Machine-learning estimates, not calculations

According to ML-predicted r2SCAN+rVV10, CuAlTe2 (110) covered by LaYO3 (001) has a W_sep of 1.55 J m⁻². At the ML-predicted r2SCAN+rVV10 level, Er (10-10) covered by ZrB2 (11-20) shows a W_sep of 4.15 J m⁻².